Properties predicted by machine learning for real and hypothetical materials (not calculations)

| crystal | theory | remark | Schottky barrier to the conduction band [eV] |
|---|---|---|---|
| ZrS₃ monolayer in contact with TaN (110) | ML-r²SCAN+rVV10 with HSE06 band edges | this method failed a lab check | -0.1 |